Machine-learning estimates, not calculations

Calculations on a complex of the O vacancy and an extra, interstitial Cr atom in baddeleyite-type HfO2 with ML-predicted HSE06 (remark: shallow levels aren't counted) yield a ε(+5/+4) above the valence band maximum of 1.54 eV.